HfTl2 is characterized by an ML-estimated T_m of 1300 K.
Sc3AlSe6 is described by an ML-estimated band gap of 1.76 eV.